Surrogate-model predictions

{"compound": "I41md NbAs(101) on Im-3m Na(110)", "method": "ML-predicted r²SCAN+rVV10", "separation work [J/m^2]": 1.55}